# Learned estimates of DFT results for known or invented materials (not simulated directly)

Task: estimate the ML-r2SCAN+rVV10 result for C11K15TaO2 in #4.
Answer: hole effective mass mp* 5.1 m_e

Q: What does ML-r2SCAN+U give for Sr2VO(PO4)2 in #9?
A: The hole effective mass mp* is 8.3 m_e.

Task: estimate the ML-r2SCAN result for KY2AgSe4 in I-4.
Answer: hole effective mass mp* 0.90 m_e

Task: estimate the ML-r2SCAN+rVV10 result for C26H26N2O3S in #1.
Answer: hole effective mass mp* 13.0 m_e

Q: What does ML-r2SCAN give for RbPrSb2Mo3O15 in #2?
A: The hole effective mass mp* is 12.8 m_e.

Q: What does ML-HSE06 give for Sr10Cu5O17 in P-1?
A: The hole effective mass mp* is 2.85 m_e.

Task: estimate the ML-r2SCAN+rVV10 result for C17H15BrO4 in #2.
Answer: hole effective mass mp* 9.9 m_e

Q: What does ML-r2SCAN+U give for MnSb2O6Te in #15?
A: The hole effective mass mp* is 10.3 m_e.

Task: estimate the ML-r2SCAN+rVV10 result for CsSbI4 in #12.
Answer: hole effective mass mp* 1.32 m_e

Task: estimate the ML-r2SCAN result for K4FeH6 in R-3c.
Answer: hole effective mass mp* 39 m_e

Q: What does ML-r2SCAN give for K3Rb3Fe2S4 in #12?
A: The hole effective mass mp* is 19.1 m_e.

Task: estimate the ML-r2SCAN+U result for Y2W3O12 (yttrium tungstate) in #60.
Answer: hole effective mass mp* 10.5 m_e

Q: What does ML-r2SCAN+rVV10 give for C5K11NO5S in #2?
A: The hole effective mass mp* is 12.3 m_e.

Q: What does ML-r2SCAN give for SrGeSeO6 in #149?
A: The hole effective mass mp* is 8.3 m_e.

Task: estimate the ML-r2SCAN result for SrCuF4 in I41/a.
Answer: hole effective mass mp* 36 m_e

Q: What does ML-r2SCAN+rVV10 give for Mg2TeO in R3m?
A: The hole effective mass mp* is 0.69 m_e.